Rough figures, taken from calculations and perturbed at random.

When Al on Si's site next to interstitial Ni in diamond cubic Si (Fd-3m) is treated with approximate HSE, the binding energy (positive if they attract) (between neutral defects) is about 0.31 eV.
The approximate HSE value of the binding energy (positive if they attract) (between neutral defects) for a complex of a silicon-site vacancy and a germanium-on-silicon substitution in alpha-quartz silica (remark: Ge_Si–v_Si can rearrange into a lower defect) is about -0.09 eV.
The binding energy (positive if they attract) (between neutral defects) that approximate HSE assigns to Si on C's site next to a vacancy of C in 4H-SiC (P63mc) (remark: Si_C–v_C can rearrange into a lower defect) is about 1.4 eV.
Here the binding energy (positive if they attract) (between neutral defects) for a complex of the hydrogen interstitial and a selenium-site vacancy in ZnSe (zinc selenide) is given by approximate HSE as 2.1 eV.
Next is Hf on Al's site next to Si on Al's site in wurtzite AlN (P63mc), where approximate HSE puts the binding energy (positive if they attract) (between neutral defects) at 0.76 eV.
Using approximate HSE, we find that the binding energy (positive if they attract) (between neutral defects) for a complex of a carbon self-interstitial and an arsenic-on-silicon substitution in 4H-silicon carbide is about 0.95 eV.
Our approximate HSE estimate of the binding energy (positive if they attract) (between neutral defects) for a complex of an oxygen self-interstitial and an oxygen self-interstitial in monoclinic hafnium oxide (P2₁/c) (remark: O_i–O_i(0) is lower with its parts further apart) is 0.1 eV.
For the binding energy (positive if they attract) (between neutral defects) for a complex of substitutional phosphorus and substitutional carbon in Si (silicon), the approximate HSE value is -0.8 eV.
For the binding energy (positive if they attract) (between neutral defects) of a complex of a selenium-on-sulfur substitution and a fluorine-on-sulfur substitution in 2H-molybdenum disulfide (remark: F_S–Se_S(0) has its parts in two layers), approximate HSE yields about -0.09 eV.
The approximate HSE prediction for the binding energy (positive if they attract) (between neutral defects) of a complex of a zinc-site vacancy and a tungsten-on-indium substitution in InGaZnO₄ (IGZO) (P2/m, modeled as an ordered alloy) (remark: the host may rearrange around v_Zn(0)) is about 4.96 eV.
For a complex of an oxygen self-interstitial and an oxygen self-interstitial in m-zirconia (remark: O_i–O_i(0) is lower with its parts further apart), approximate HSE gives the binding energy (positive if they attract) (between neutral defects) as about -0.14 eV.
For a complex of a nitrogen-site vacancy and an oxygen-on-nitrogen substitution in GaN (gallium nitride), the approximate HSE binding energy (positive if they attract) (between neutral defects) is about 1.30 eV.
The binding energy (positive if they attract) (between neutral defects) for a complex of a hafnium-on-indium substitution and a gallium-on-indium substitution in bixbyite indium oxide (Ia-3), according to approximate HSE, is 0.4 eV.
Our approximate HSE estimate of the binding energy (positive if they attract) (between neutral defects) for a complex of the hydrogen interstitial and a fluorine-on-oxygen substitution in hafnon (hafnium silicate) is about 4.4 eV.
For the binding energy (positive if they attract) (between neutral defects) of a complex of a silicon-on-germanium substitution and a fluorine-on-oxygen substitution in alpha-quartz germanium dioxide (P3₁21), approximate HSE yields 0.0 eV.
Applied to a complex of a strontium-on-zirconium substitution and an aluminum-on-zirconium substitution in monoclinic zirconia (P2₁/c) (remark: the host may rearrange around Al_Zr–Sr_Zr(0); the host may rearrange around Sr_Zr(0)), approximate HSE gives the binding energy (positive if they attract) (between neutral defects) as 1.30 eV.
